Estimates, from a fitted model

For each compound: ML-estimated Young's modulus [GPa]; ML-estimated bulk modulus [GPa]; ML-estimated melting point [K]; ML-estimated Debye temperature [K]
LaBaSe is 55 41 1794 190
Sm2CO is 177 130 2529 370
EuAlS<sub>3</sub> is 78 63 1451 310
RuC<sub>2</sub> is 415 320 2015 730
Fm-3m Ti0.89V0.11C is 464 250 2992 910
Ta<sub>0.33</sub>Fe<sub>0.09</sub>Ir<sub>0.36</sub>Si<sub>0.22</sub> is 298 270 2135 300
Mn<sub>6</sub>Si<sub>7</sub>Pd<sub>16</sub> is 127 150 1414 270
Pr<sub>2</sub>Ti<sub>2</sub>O<sub>7</sub> is 218 170 1980 500
Ti<sub>0.5575</sub>Co<sub>0.3275</sub>Cr<sub>0.112</sub>O<sub>0.0018</sub> is 171 160 1535 420
FePtV is 245 210 1764 360
Y2Zr2MnTe2O12 is 122 100 1628 380
Rh<sub>4</sub>Fe<sub>3</sub>O is 189 210 1625 340
Fm-3m Fe<sub>0.53</sub>Ni<sub>0.47</sub> is 179 160 1621 410
FeSnRh is 115 140 1357 270
Ce2Mn0.305Fe2.745Ge3 is 128 100 1510 300
PC is 238 110 1366 760
C<sub>2</sub>H<sub>5</sub>Mn<sub>8.64</sub>Co<sub>0.36</sub>Te is 142 100 1275 430
KMnCuBi<sub>3</sub> is 36.9 30 763 140
NaAl<sub>2</sub>Cl<sub>5</sub>O is 25.4 18 636 250
Tb<sub>5</sub>P<sub>4</sub> is 119 90 2317 300
Yb<sub>6</sub>As<sub>2</sub>Se<sub>3</sub>S<sub>9</sub> is 70 58 1445 240
Im-3m S0.6Pt0.4 is 100 76 1316 260
Sm2CuAl2O7 is 218 160 1961 520
TbAl<sub>3</sub> is 122 75 1595 390
Hf0.0531Ti0.8319Cr0.112O0.0018 is 109 110 1496 320
Yb<sub>3</sub>NbO<sub>7</sub> is 197 150 2368 420
Rb<sub>3</sub>C<sub>11</sub>H<sub>9</sub>N<sub>3</sub> is 16.9 13 563 240
Hf<sub>0.94</sub>Zr<sub>0.06</sub>Ru is 265 210 2661 360
Dy<sub>4</sub>FeBi<sub>12</sub> is 59 59 1064 150
Ni<sub>4</sub>Ga<sub>5</sub>Br is 105 100 1157 300
BaTi<sub>4</sub>Ni<sub>3</sub>O<sub>12</sub> is 216 160 1880 550
LiGdF<sub>4</sub> is 86 78 1156 360